Predictions of a model fitted to DFT for possibly hypothetical materials

Calculations on triclinic Li18H10F8 (P-1, #2) with ML-r2SCAN+rVV10 yield an effective hole mass of 2.2 mₑ.